ML estimates for known or invented materials (not first-principles results).

When the (0 1 3) surface of BeTiSi (space group Pnma) is calculated with ML-DFT-r2SCAN, the electron work function is 4.44 eV. When the (2 1 0) surface of OsNiTa (space group Pnma) is calculated with ML-DFT-r2SCAN, the electron work function is 4.85 eV.